Estimates, from a fitted model

Columns: ML-estimated formation enthalpy per atom [eV per atom]; ML-estimated Debye temperature [K]; ML-estimated atomic volume Ω [Å³]; ML-estimated room-temperature thermal conductivity [W/(m K)]
SbCBr is 0.47, 138, 29, 3.10
Ag7H9FN3O3 is -0.38, 200, 12.0, 0.96
Rb3PO4 is -2.48, 248, 18.5, 1.07
SSiO5 is -2.08, 620, 11.2, 6.5
trigonal Pr2GeBr2 (P-3m1) is -1.71, 194, 32, 1.39
Sm3SbS3 is -2.00, 255, 26, 1.33
H4TiNCl6 is -1.07, 203, 18.4, 1.18
RbZnI3 is -1.16, 112, 41, 0.447
Ti3Ga4 is -0.48, 413, 16.0, 17.9
MgSe6O13 is -1.09, 304, 14.0, 1.83
tetragonal GeTl2Cl4 (P4/mmm) is -1.01, 137, 30, 0.420
ZrSeO is -2.68, 365, 16.8, 4.91
F6Rb2Zn is -2.33, 226, 16.3, 1.58
GdO2 is -3.28, 402, 13.2, 5.3
HfAu3 is -0.53, 221, 17.6, 36.5
CdF is -1.77, 222, 16.3, 4.55